Q: What does ML-DFT (r2SCAN) give for the Zr3Y/a-Al2O3 interface (remark: a learned potential made the glass; this method failed a lab check)?
A: The EWF is 3.51 eV.

Task: estimate the ML-DFT (r2SCAN) result for Bi3Co on amorphous ZrO2 with 4.5 O/nm² between them (remark: a learned potential made the glass; this method failed a lab check).
Answer: EWF 4.75 eV

Q: What does ML-DFT (r2SCAN) give for the Os3Ti/a-ZrO2 interface, interfacial oxygen 4.5 nm⁻² (remark: a learned potential made the glass; this method failed a lab check)?
A: The EWF is 4.44 eV.

Task: estimate the ML-DFT (r2SCAN) result for the BaTl/a-Al2O3 interface (remark: a learned potential made the glass; this method failed a lab check).
Answer: EWF 3.28 eV

Task: estimate the ML-DFT (r2SCAN) result for the Zn3Sn/a-Al2O3 interface, interfacial oxygen 2 nm⁻² (remark: a learned potential made the glass; this method failed a lab check).
Answer: EWF 4.45 eV

Task: estimate the ML-DFT (r2SCAN) result for the Sc3Ir/a-ZrO2 interface, interfacial oxygen 4.5 nm⁻² (remark: a learned potential made the glass; this method failed a lab check).
Answer: EWF 3.50 eV

Task: estimate the ML-DFT (r2SCAN) result for the CrZr/a-ZrO2 interface (remark: a learned potential made the glass; this method failed a lab check).
Answer: EWF 3.70 eV

Q: What does ML-DFT (r2SCAN) give for the crystalline MoTiC2/a-HfSiO4 interface (remark: a learned potential made the glass; this method failed a lab check)?
A: The EWF is 4.55 eV.

Task: estimate the ML-DFT (r2SCAN) result for the Ag3Co/a-HfSiO4 interface (remark: a learned potential made the glass; this method failed a lab check).
Answer: EWF 4.25 eV

Task: estimate the ML-DFT (r2SCAN) result for the Zr3In/a-HfO2 interface (remark: a learned potential made the glass; this method failed a lab check).
Answer: EWF 3.52 eV

Q: What does ML-DFT (r2SCAN) give for the Ru3Ir/a-ZrO2 interface (remark: a learned potential made the glass; this method failed a lab check)?
A: The EWF is 4.55 eV.

Task: estimate the ML-DFT (r2SCAN) result for crystalline W3ScN4 on amorphous Al2O3 (remark: a learned potential made the glass; this method failed a lab check).
Answer: EWF 4.48 eV

Q: What does ML-DFT (r2SCAN) give for crystalline OsTa on amorphous ZrO2 (remark: a learned potential made the glass; this method failed a lab check)?
A: The EWF is 3.97 eV.

Q: What does ML-DFT (r2SCAN) give for the Ta3Ir/a-Al2O3 interface (remark: a learned potential made the glass; this method failed a lab check)?
A: The EWF is 3.94 eV.

Task: estimate the ML-DFT (r2SCAN) result for the crystalline ScTaC2/a-ZrO2 interface (remark: a learned potential made the glass; this method failed a lab check).
Answer: EWF 4.36 eV

Task: estimate the ML-DFT (r2SCAN) result for the GaNi/a-HfO2 interface, interfacial oxygen 7 nm⁻² (remark: a learned potential made the glass; this method failed a lab check).
Answer: EWF 4.79 eV

Q: What does ML-DFT (r2SCAN) give for the Ca3Mn/a-ZrO2 interface, interfacial oxygen 7 nm⁻² (remark: a learned potential made the glass; this method failed a lab check)?
A: The EWF is 3.54 eV.

Task: estimate the ML-DFT (r2SCAN) result for BePt on amorphous SiO2 (remark: a learned potential made the glass; this method failed a lab check).
Answer: EWF 4.33 eV

Task: estimate the ML-DFT (r2SCAN) result for PbSi3 on amorphous HfO2 with 2 O/nm² between them (remark: a learned potential made the glass; this method failed a lab check).
Answer: EWF 4.03 eV

Q: What does ML-DFT (r2SCAN) give for RhSb on amorphous ZrO2 (remark: a learned potential made the glass; this method failed a lab check)?
A: The EWF is 4.73 eV.

Task: estimate the ML-DFT (r2SCAN) result for the IrSr/a-Al2O3 interface, interfacial oxygen 7 nm⁻² (remark: a learned potential made the glass; this method failed a lab check).
Answer: EWF 3.51 eV

Task: estimate the ML-DFT (r2SCAN) result for the crystalline TaAl/a-HfO2 interface (remark: a learned potential made the glass; this method failed a lab check).
Answer: EWF 3.74 eV

Q: What does ML-DFT (r2SCAN) give for the Cd3Sb/a-SiO2 interface (remark: a learned potential made the glass; this method failed a lab check)?
A: The EWF is 3.97 eV.

Q: What does ML-DFT (r2SCAN) give for the crystalline Ir3Os/a-ZrO2 interface (remark: a learned potential made the glass; this method failed a lab check)?
A: The EWF is 4.93 eV.

Task: estimate the ML-DFT (r2SCAN) result for the BeW/a-ZrO2 interface (remark: a learned potential made the glass; this method failed a lab check).
Answer: EWF 3.92 eV

Task: estimate the ML-DFT (r2SCAN) result for the crystalline HfV/a-ZrO2 interface, interfacial oxygen 2 nm⁻² (remark: a learned potential made the glass; this method failed a lab check).
Answer: EWF 3.52 eV

Q: What does ML-DFT (r2SCAN) give for the Nb3Co/a-HfO2 interface (remark: a learned potential made the glass; this method failed a lab check)?
A: The EWF is 3.76 eV.

Task: estimate the ML-DFT (r2SCAN) result for the Pt3Ni/a-ZrO2 interface (remark: a learned potential made the glass; this method failed a lab check).
Answer: EWF 4.99 eV

Q: What does ML-DFT (r2SCAN) give for the GaSi3/a-HfO2 interface (remark: a learned potential made the glass; this method failed a lab check)?
A: The EWF is 3.69 eV.

Q: What does ML-DFT (r2SCAN) give for the crystalline MoRh/a-HfO2 interface, interfacial oxygen 4.5 nm⁻² (remark: a learned potential made the glass; this method failed a lab check)?
A: The EWF is 4.77 eV.

Task: estimate the ML-DFT (r2SCAN) result for the crystalline Nb3TiN4/a-HfO2 interface (remark: a learned potential made the glass; this method failed a lab check).
Answer: EWF 3.70 eV

Task: estimate the ML-DFT (r2SCAN) result for the La3Mo/a-ZrO2 interface (remark: a learned potential made the glass; this method failed a lab check).
Answer: EWF 3.57 eV